Surrogate-model predictions

Fm-3m YB12(111) on I4/mcm Ir3Si(101) by ML-estimated r2SCAN+rVV10 -> separation work 5.31 J/m2
CoB(110) deposited on cubic SrZrO3(100) by ML-estimated r2SCAN+rVV10 (remark: this method failed a lab check: work of separation) -> separation work 2.12 J/m2
LaRh2(100) deposited on RbBr(100) by ML-estimated r2SCAN+rVV10 (remark: this method failed a lab check: work of separation) -> separation work 0.49 J/m2
Gd2BiO2(101) deposited on MgAl2C2(0001) by ML-estimated r2SCAN+rVV10 (remark: this method failed a lab check: work of separation) -> separation work 0.97 J/m2
ScGe(010) deposited on InP(110) by ML-estimated r2SCAN+rVV10 (remark: this method failed a lab check: work of separation) -> separation work 1.46 J/m2
CsF(110) deposited on CaB2O4(001) by ML-estimated r2SCAN+rVV10 -> separation work 0.3 J/m2
Fm-3m NbN(100) on Fm-3m ZrC(100) by ML-estimated r2SCAN+rVV10 -> separation work 1.71 J/m2
PdHg(110) deposited on CrB(111) by ML-estimated r2SCAN+rVV10 -> separation work 2.32 J/m2
MgAl2O4(001) (spinel structure)–Ti(0001) interface by ML-estimated r2SCAN+rVV10 (remark: this method failed a lab check: a work of adhesion's change between two substrates) -> ideal work of separation (W_sep) 1.57 J/m2
Sb(0001) on Li3PO4(010) (lithiophosphate structure) by ML-estimated r2SCAN+rVV10 (remark: this method failed a lab check: a work of adhesion's change between two substrates) -> ideal work of separation (W_sep) 0.26 J/m2
BaNiF6(11-20) deposited on Ba2PCl(10-14) by ML-estimated r2SCAN+rVV10 -> separation work 2.45 J/m2
P42/mnm RuIn3(101) on Pca21 ZrO2(110) by ML-estimated r2SCAN+rVV10 -> separation work 1.16 J/m2